(11-20)-oriented InMnO3 surface (R3m, No. 160), from the bulk band edges by ML-r²SCAN -> ionization potential (IP) 5.2 eV
(001)-oriented PtCa2O4 surface (Imma, No. 74), from the bulk band edges by ML-r²SCAN -> ionization potential (IP) 4.0 eV
CsNpTe2 (P63/mmc), (20-23) surface, from the bulk band edges by ML-HSE -> ionization potential (IP) 3.9 eV
(0001)-oriented W2BiKO8 surface (P-3m1, No. 164), from the bulk band edges by ML-HSE -> ionization potential (IP) 6.9 eV